Estimates for ideal, clean interfaces

* P-6m2 NbN(10-10) on Fd-3m CoCr2O4(110): ML-r2SCAN+rVV10 (remark: this method failed a lab check: work of separation) work of separation per unit area 1.56 J/m^2
* CaS(100) grown on NdB₃O₆(101̄): ML-r2SCAN+rVV10 work of separation per unit area 0.6 J/m^2
* Hf₃Si₂(100) grown on CaSO₄(010): ML-r2SCAN+rVV10 (remark: this method failed a lab check: work of separation) work of separation per unit area 1.11 J/m^2
* NbGe₂(0001) grown on PdCu₃(100): ML-r2SCAN+rVV10 work of separation per unit area 3.29 J/m^2
* P63/mmc Nb2GaC(0001) on P4/mbm RbAlF4(001): ML-r2SCAN+rVV10 (remark: this method failed a lab check: work of separation) work of separation per unit area 0.09 J/m^2
* YbSi₂(112̄0) grown on TmAu(100): ML-r2SCAN+rVV10 work of separation per unit area 2.49 J/m^2
* KN₃(112) grown on ZnCN₂(100): ML-r2SCAN+rVV10 work of separation per unit area 0.56 J/m^2
* V₂AlC(101̄0) grown on InGaO₃(0001): ML-r2SCAN+rVV10 (remark: this method failed a lab check: work of separation) work of separation per unit area 1.69 J/m^2
* Co₂MnSi(111) grown on RbSmO₂(101̄4): ML-r2SCAN+rVV10 (remark: this method failed a lab check: work of separation) work of separation per unit area 1.55 J/m^2
* P-6m2 MoP(0001) on P3121 GeO2(10-10): ML-r2SCAN+rVV10 (remark: this method failed a lab check: work of separation) work of separation per unit area 3.49 J/m^2
* ScNi₂(111) grown on BeTe(110): ML-r2SCAN+rVV10 (remark: this method failed a lab check: work of separation) work of separation per unit area 1.68 J/m^2
* CuSe₂(010) grown on TiAl₃(112): ML-r2SCAN+rVV10 work of separation per unit area 1.62 J/m^2
* YPtSb(100) grown on Ba₅Sb₄(100): ML-r2SCAN+rVV10 work of separation per unit area 1.38 J/m^2
* Ti(0001) grown on BaGeF₆(112̄0): ML-r2SCAN+rVV10 (remark: this method failed a lab check: work of separation) work of separation per unit area 1.54 J/m^2
* Zr₃O(0001) grown on Al(110): ML-r2SCAN+rVV10 work of separation per unit area 3.52 J/m^2
* hexagonal Si₃N₄(112̄0) grown on Te(101̄0): ML-r2SCAN+rVV10 work of separation per unit area 0.99 J/m^2
* Pm-3n V3Ge(111) on Pnma Ca3SiO(110): ML-r2SCAN+rVV10 (remark: this method failed a lab check: work of separation) work of separation per unit area 1.81 J/m^2
* perovskite CaSnO₃(010) grown on InP(110): ML-r2SCAN+rVV10 work of separation per unit area 1.13 J/m^2
* Pmc21 ScAlN2(110) [wurtzite (10-10)] on Pm-3m KMgH3(110): ML-r2SCAN+rVV10 work of separation per unit area 1.34 J/m^2
* Ga(111) grown on LaSn₃(111): ML-r2SCAN+rVV10 work of separation per unit area 1.35 J/m^2
* tetragonal YSi₂(103) grown on TiAl₃(101): ML-r2SCAN+rVV10 work of separation per unit area 2.69 J/m^2
* Co₂MnGa(110) grown on LaH₂(111): ML-r2SCAN+rVV10 work of separation per unit area 2.19 J/m^2
* Ta₂GaC(0001) grown on RbDyO₂(0001): ML-r2SCAN+rVV10 (remark: this method failed a lab check: work of separation) work of separation per unit area 0.46 J/m^2
* SrRuO₃(010) grown on Sb(0001): ML-r2SCAN+rVV10 work of separation per unit area 1.03 J/m^2
* Ag(111) grown on Hf₃Si₂(100): ML-r2SCAN+rVV10 work of separation per unit area 2.42 J/m^2
* β-W(110) grown on Y₃TaO₇(100): ML-r2SCAN+rVV10 (remark: this method failed a lab check: work of separation) work of separation per unit area 2.53 J/m^2
* Nb₃Ge(100) grown on Nb₃Sn(110): ML-r2SCAN+rVV10 work of separation per unit area 4.78 J/m^2
* P6/mmm AlB2(0001) on Fd-3m HfW2(110): ML-r2SCAN+rVV10 work of separation per unit area 4.91 J/m^2
* CaF₂(111) grown on Li₃Sb(100): ML-r2SCAN+rVV10 work of separation per unit area 0.65 J/m^2
* Pnma ZrPtGe(100) on P63/mmc Hf(0001): ML-r2SCAN+rVV10 work of separation per unit area 3.92 J/m^2
* BaI₂(001) grown on Al₄CO₄(110): ML-r2SCAN+rVV10 work of separation per unit area 0.64 J/m^2
* WB₂(0001) grown on Co₂Si(100): ML-r2SCAN+rVV10 work of separation per unit area 5.49 J/m^2